However they are worded, all statements below give machine-learned estimates of the named method's results, not calculations or measurements. Some random noise has been added.

When the In(101)/Ti-ended Ti5Si3(0001) (Mn5Si3 structure) stack with Ti at 0.62 monolayer coverage between the layers (remark: this method has passed no lab check, and failed one on pairs that react) is treated with ML-predicted r2SCAN+rVV10, the work of separation (relaxed separated slabs minus the joined interface, per unit area, with the impurity on its preferred side) is 3.28 J/m2.
With the ML-predicted r2SCAN functional, the interfacial dopant segregation energy for the TiSe/Si(001) interface with one Bi atom in place of a host Si atom (remark: an idealized interface) works out to -1.6 eV.
For an added Ag atom on top of the layer and Be at a site normally held by Mo in adjacent positions in the monolayer MoSe2 lattice, the binding energy (energy released when two neutral defects form a neutral pair) expected from ML-predicted HSE06 is 1.54 eV.
Going by ML-predicted r2SCAN, the interface segregation energy for interstitial Na at the Si(111) face beneath a layer of YRh (relaxed from COD 2310893) (remark: an idealized interface) should be -1.3 eV.
Next is a defect pair in rock-salt MgO with an extra Fe atom between lattice sites next to C occupying one O site (remark: all defects neutral), where ML-predicted HSE06 puts the defect-defect binding energy at 6.4 eV.
For a system consisting of an interstitial B atom trapped by the vacancy-dopant cluster Be4V in Si, the ML-predicted HSE06 trapping energy (energy released when the neutral cluster binds one more neutral interstitial) is about 3.3 eV.
The ML-predicted r2SCAN value of the segregation energy (dopant energy at the best interface site minus that inside the semiconductor) for Te on the Si sublattice at the junction of CoSi2 and Si(111) (remark: an idealized interface) is about -1.57 eV.
